{"compound": "GaGeSbSe glass (atomic ratio Ga:Ge:Sb:Se = 10:12:11:67)", "method": "ML-r²SCAN+D3", "remark": "a learned potential made the glass", "ΔEf [eV per atom]": -0.26}
{"compound": "Y15Si13.8Mg10.6O60.6 glass", "method": "ML-DFT-r2SCAN", "remark": "a learned potential made the glass", "ΔEf [eV per atom]": -3.29}
{"compound": "amorphous Si76Sc24 oxynitride with 11% N", "method": "ML-DFT-r2SCAN", "remark": "a learned potential made the glass", "ΔEf [eV per atom]": -2.84}
{"compound": "Si18.1Ti11Mg6.4O64.5 glass", "method": "ML-DFT-r2SCAN", "remark": "a learned potential made the glass", "ΔEf [eV per atom]": -2.96}
{"compound": "amorphous Sb27S73", "method": "ML-r²SCAN+D3", "remark": "a learned potential made the glass", "ΔEf [eV per atom]": -0.08}
{"compound": "GaGeSiS glass (atomic ratio Ga:Ge:Si:S = 11:6:9:74)", "method": "ML-r²SCAN+D3", "remark": "a learned potential made the glass", "ΔEf [eV per atom]": -0.35}
{"compound": "Si15.8La14.4Sc6.6O63.2 glass", "method": "ML-DFT-r2SCAN", "remark": "a learned potential made the glass", "ΔEf [eV per atom]": -3.42}
{"compound": "amorphous Ge42As17Te41", "method": "ML-r²SCAN+D3", "remark": "a learned potential made the glass", "ΔEf [eV per atom]": 0.08}
{"compound": "Si22.6Y14.7Ti2.4O37.4N23 glass", "method": "ML-DFT-r2SCAN", "remark": "a learned potential made the glass", "ΔEf [eV per atom]": -2.52}
{"compound": "Si26.9Al12.1O39N22 glass", "method": "ML-DFT-r2SCAN", "remark": "a learned potential made the glass", "ΔEf [eV per atom]": -2.21}
{"compound": "amorphous Sb80Ta20 oxynitride with 19% N", "method": "ML-DFT-r2SCAN", "remark": "a learned potential made the glass", "ΔEf [eV per atom]": -1.67}
{"compound": "amorphous Se56La44 oxynitride with 10% N", "method": "ML-DFT-r2SCAN", "remark": "a learned potential made the glass", "ΔEf [eV per atom]": -2.31}